Surrogate-model predictions

With estimated HSE06, we obtain for interstitial Cu with the O_i defect as its nearest neighbour in silicon a binding energy, neutral complex from neutral partners of 0.24 eV. Calculations on Al at a site normally held by O adjacent to a single Fe atom replacing Al in sapphire (Al2O3) with estimated HSE06 yield a binding energy (positive if they attract) (between neutral defects) of 2.95 eV. Calculations on the nearest-neighbour pair of the Al-on-Zn substitution and one Ge atom in place of a host Zn atom in zinc-blende ZnS with ML-predicted HSE06 yield a charge-conserving binding energy for Al_Zn(+1) + Ge_Zn(0) → Al_Zn–Ge_Zn(+1) of 0.18 eV. Calculations on a carbon atom occupying an oxygen site next to a vacant oxygen site in cuprite Cu2O with ML-predicted HSE06 yield a binding energy (positive if they attract) (Fermi level at the valence band's top) of 0.28 eV. With ML-HSE06, we obtain for Be replacing a Zr atom next to Mn at a Si site in ZrSiO4 (space group I41/amd) a binding energy (positive if they attract) (Be_Zr(-2) + Mn_Si(+1) → Be_Zr–Mn_Si(-1)) of 1.65 eV. With ML-estimated HSE06, we obtain for the Na_Hf-Cu_i pair in monoclinic HfO2 a binding energy, neutral complex from neutral partners of 7 eV. With ML-HSE06, we obtain for Sn on the Ga sublattice in the first coordination shell of an extra Ga atom between lattice sites in β-Ga2O3 a reaction energy gain for Sn_Ga(+1) + Ga_i(+1) + 2 e⁻ → Sn_Ga–Ga_i(0) of -0.23 eV. Calculations on a complex of a Fe atom occupying a Hf site and substitutional Re on the Zr sublattice in Hf0.5Zr0.5O2 in hafnia's polar orthorhombic form, with Hf and Zr in alternate (001) planes with estimated HSE06 yield a binding energy of the complex formed via Fe_Hf(-2) + Re_Zr(-2) → Fe_Hf–Re_Zr(-4) of -0.28 eV.